MnNi5Ge3 (space group P63/mcm) by ML-r2SCAN -> free-carrier plasma frequency 3.14 eV
Hf4Ti8Ni3As2N6Cl (space group P-6m2) by ML-r2SCAN -> free-carrier plasma frequency 2.53 eV